Values estimated by a neural network for known or invented materials (not calculations):

formula, space group, case, method, remark, result
SnSe₂, "P3̄m1, trigonal", Sb(Sn), ML-HSE06, further charges may be stable, transition level above valence band (0/-1) 1.10 eV
Ni₂Si on a ZnO(0001) substrate, -, -, ML-r2SCAN, -, interface energy 0.45 J/m²
Mo₃Ca on a SiO₂ substrate, -, -, ML-r2SCAN, a learned potential made the glass, unrelaxed work of separation 2.26 J/m²
P2/c ZnWO₄(110)/R3̄c Al₂O₃(0001) heterointerface, -, -, ML-r2SCAN+rVV10 with HSE06 band edges, -, valence offset (film less substrate) -0.77 eV
CuAuF₅, "P1̄, triclinic", -, ML-r2SCAN, without LO-TO splitting, highest zone-center phonon 594 cm-1
Ta₅Te₂, "I4/mmm, tetragonal", "neutral V(Te), Te-rich growth conditions", ML-r2SCAN+rVV10, -, formation energy 2.36 eV
CaZn₁₁Al, "C2/m, monoclinic", "one aluminum and one zinc atom with their lattice sites swapped, charge: 0", ML-r2SCAN, -, energy to exchange two nearby atoms -0.12 eV
C₉H₁₀Br₂O, "P1̄, triclinic", (001) slab, ML-r2SCAN+rVV10, -, ionization potential 5.49 eV
PtIn₂Se₅, "I4̄m2, tetragonal", -, ML-r2SCAN, -, formation energy -0.53 eV/atom
TiZrO, "Imma, orthorhombic", -, ML-r2SCAN, -, shear modulus 94 GPa
Ge₂MoO₇, "Cm, monoclinic", -, ML-r2SCAN, -, formation energy -1.83 eV/atom
AgGa3As2Se2, C2, -, ML-r2SCAN+rVV10, -, estimated band gap 0.52 eV